Estimates, from a fitted model

Columns: ML-estimated formation enthalpy [eV/atom]; ML-estimated CTE [10⁻⁶/K]
YPb (I41/amd): -0.68 15
PSe2NCl6 (Immm): -0.43 33
KTlCoCuCl6: -1.23 25
NiW3F20: -2.60 25
Ta2Ho6MoO17: -3.48 7.9
N2Zr3: -1.63 7.2
BaH4S2F2: -1.54 24
KMn3I7Cl2: -1.00 26